## non-crystalline SiO₂-Al₂O₃-GeO₂ (molar ratio 87.5:4.2:8.3)
ML-DFT-r2SCAN results
remark: a learned potential made the glass
total dielectric constant (electronic + ionic): 4.05

## non-crystalline TiO₂-SiO₂ (molar ratio 82:18)
ML-DFT-r2SCAN results
remark: a learned potential made the glass
total dielectric constant (electronic + ionic): 21.5

## non-crystalline TiO₂-HfO₂-ZrO₂ (molar ratio 48:30:22)
ML-DFT-r2SCAN results
remark: a learned potential made the glass
total dielectric constant (electronic + ionic): 24.6

## amorphous Zn18Se57Te25
ML-DFT-r2SCAN results
remark: a learned potential made the glass
total dielectric constant (electronic + ionic): 18.4

## non-crystalline SiO₂–ZrO₂–Al₂O₃ (60.7 mol% SiO₂, 27 mol% ZrO₂, 12.4 mol% Al₂O₃)
ML-DFT-r2SCAN results
remark: a learned potential made the glass
total dielectric constant (electronic + ionic): 7.31

## non-crystalline TiO₂–Al₂O₃–SiO₂ (72.4 mol% TiO₂, 14.9 mol% Al₂O₃, 12.6 mol% SiO₂)
ML-DFT-r2SCAN results
remark: a learned potential made the glass
total dielectric constant (electronic + ionic): 18.2

## non-crystalline Ta₂O₅-Nb₂O₅-B₂O₃ (molar ratio 76:15:9)
ML-DFT-r2SCAN results
remark: a learned potential made the glass
total dielectric constant (electronic + ionic): 18.4

## non-crystalline ZnO–SiO₂–Al₂O₃ (72.8 mol% ZnO, 24.6 mol% SiO₂, 2.6 mol% Al₂O₃)
ML-DFT-r2SCAN results
remark: a learned potential made the glass
total dielectric constant (electronic + ionic): 9.8

## non-crystalline Y₀.₆₈Hf₀.₃₂O₀.₇₁N₀.₆₃
ML-DFT-r2SCAN results
remark: a learned potential made the glass
total dielectric constant (electronic + ionic): 21.5

## amorphous B52Si24Na16Co8 oxide
ML-DFT-r2SCAN results
remark: a learned potential made the glass
total dielectric constant (electronic + ionic): 4.80

## non-crystalline HfO₂–TiO₂–Y₂O₃ (55.9 mol% HfO₂, 36.6 mol% TiO₂, 7.5 mol% Y₂O₃)
ML-DFT-r2SCAN results
remark: a learned potential made the glass
total dielectric constant (electronic + ionic): 22.0

## non-crystalline In₂O₃–ZnO–MgO–SnO₂ (26.6 mol% In₂O₃, 32.9 mol% ZnO, 30.4 mol% MgO, 10.1 mol% SnO₂)
ML-DFT-r2SCAN results
remark: a learned potential made the glass
total dielectric constant (electronic + ionic): 14.0

## non-crystalline GeO₂-K₂O (molar ratio 91.3:8.7)
ML-DFT-r2SCAN results
remark: a learned potential made the glass
total dielectric constant (electronic + ionic): 6.85

## non-crystalline SiO₂–B₂O₃–Al₂O₃–SrO (58.5 mol% SiO₂, 24.5 mol% B₂O₃, 11.6 mol% Al₂O₃, 5.4 mol% SrO)
ML-DFT-r2SCAN results
remark: a learned potential made the glass
total dielectric constant (electronic + ionic): 4.51

## non-crystalline In₂O₃–Ga₂O₃–GeO₂ (38.9 mol% In₂O₃, 38.1 mol% Ga₂O₃, 23 mol% GeO₂)
ML-DFT-r2SCAN results
remark: a learned potential made the glass
total dielectric constant (electronic + ionic): 13.2

## non-crystalline SiO₂-La₂O₃ (molar ratio 88.3:11.7)
ML-DFT-r2SCAN results
remark: a learned potential made the glass
total dielectric constant (electronic + ionic): 7.26